Compound & Space group & System & Functional & Remark & Result \\
\hline
amorphous Ta$_{0.9}$Al$_{0.1}$Se$_{2.4}$/In$_2$AsP & - & - & ML-r²SCAN with hybrid band edges & a learned potential made the glass; this method failed a lab check & band offset CBM(insulator) − CBM(semiconductor) 1.75 eV \\
amorphous 57.3B$_2$O$_3$-29.1HfO$_2$-13.7Al$_2$O$_3$ (mol%) & - & - & ML-r²SCAN with HSE06's shift & a learned potential made the glass; this method failed a lab check & estimated E$_g$ (Tauc) 6.47 eV \\
ScInSe2 & R-3m & As on Se's site & an ML model of the study of a defect (r²SCAN+rVV10, against HSE06's band edges) & further charges may be stable & E$_f$(defect) at E$_F$ = (E$_V$ + E$_C$)/2 for the most favorable chemical potentials 0.09 eV \\
BaSnO$_3$(100)/PbO(100) interface & - & - & ML-r²SCAN+rVV10 & this method failed a lab check & work of separation W$_{sep}$ 0.67 J m⁻² \\
cubic Au & Fm$\bar{3}$m, No. 225 & Si at infinite dilution & ML-r²SCAN & - & solution energy relative to the elemental solute 0.98 eV \\
trigonal Co$_2$Tl$_3$Cl$_8$ & P321, No. 150 & - & ML-r²SCAN+U+rVV10 & - & formation enthalpy -1.00 eV/atom \\
triclinic VSi$_2$O$_2$N$_3$ & P$\bar{1}$, No. 2 & - & ML-GW (G0W0 from HSE06) & - & estimated band gap 3.12 eV \\
hexagonal Ti & P6$_3$/mmc, No. 194 & Mo at infinite dilution & ML-r²SCAN & - & solution energy relative to the elemental solute 0.59 eV \\
a-Ga$_9$Si$_4$Se$_{81}$Te$_6$ & - & - & ML-r²SCAN+D3 & a learned potential made the glass & formation energy -0.10 eV/atom \\
Zn$_{0.5625}$Cd$_{0.4375}$Se/Zn$_{0.3125}$Cd$_{0.6875}$S on a (110) GaP$_{0.9375}$Sb$_{0.0625}$ substrate & - & - & ML-HSE06+SOC & this method failed a lab check & band offset VBM(first layer) − VBM(second layer) 0.75 eV \\
Pnma FeB(110) on Fm-3m TaN(100) & - & - & ML-r²SCAN+rVV10 & this method failed a lab check & work of separation W$_{sep}$ 3.23 J m⁻² \\
amorphous In46Sn38Al16 oxide & - & - & ML-r²SCAN+rVV10 & a learned potential made the glass & elastic modulus 121 GPa \\